Neural-network predictions for possibly hypothetical materials.

Be2GeO4 (Fd-3m) by ML-r2SCAN -> ε_∞ (r2SCAN) 3.31
AgSmSe2 (R-3m, No. 166) by ML-r2SCAN+rVV10 (remark: without LO-TO splitting) -> highest Γ-point phonon frequency 177 cm^-1
Cu3TaSe2S2 (Pmn21) by ML-r2SCAN -> ε(0) 7.6
InGaAs2(100) (P-4m2) [zincblende (110)] with a Pb2ZrTiO6(110) (I4mm) [perovskite (100)] overlayer, fit 3 by ML-r2SCAN+rVV10 with HSE06 band edges -> VBM of Pb2ZrTiO6 relative to InGaAs2 -2.00 eV
Be2Cd2ZnTe5 (I-4m2, No. 119) by ML-TASK -> predicted band gap 2.69 eV
Ga3AlO6 (P-1, No. 2), substitutional Si impurity at the Ga site (Si_Ga) by ML-HSE06 (remark: further charges may be stable) -> charge-state transition level (1+/0) referenced to the VBM 4.70 eV
Al0.1875In0.8125As–AlSb heterointerface on a (001) InP substrate by ML-HSE06 with spin–orbit coupling (remark: this method failed a lab check) -> VBM of In0.8125Al0.1875As relative to AlSb -0.49 eV
Ba9Sr3In4Mo8O39 (P-3m1, No. 164) by ML-r2SCAN+U -> predicted band gap 1.01 eV
SiTaYOx glass (Si:Ta:Y = 87:7:6) by an ML model of a learned potential -> mass per unit volume 2.68 g/cc
CoS bilayer by ML-r2SCAN+rVV10 (remark: this method failed a lab check) -> work of separation 0.412 J/m2
Ba2Co2GeSi (P4mm) by ML-r2SCAN+rVV10 -> incompressibility 27.1 GPa
Hf(0001)/1L phosphorene contact by ML-r2SCAN+rVV10 with HSE06 band edges (remark: this method failed a lab check) -> barrier height Φ_Bn 0.79 eV